NiFe8In7Al8O32 [P2/m, #10] by ML-r²SCAN+U => spontaneous magnetization 0.014 T
Gd2Rh2Sb [Cmmm] by ML-r²SCAN+rVV10 => spontaneous magnetization 0.014 T
Co5NbZn2 [I4/mmm] by ML-r²SCAN => spontaneous magnetization 0.771 T
Pb5GdO4 [P21/m] by ML-r²SCAN => spontaneous magnetization 0.005 T